Estimated by a model fitted to DFT

orthorhombic Cu₂GeTe₃(010) deposited on rhombohedral TeO₃(112̄0) by surrogate r2SCAN+rVV10 (remark: this method failed a lab check: work of separation) -> interface separation energy 1.29 J/m²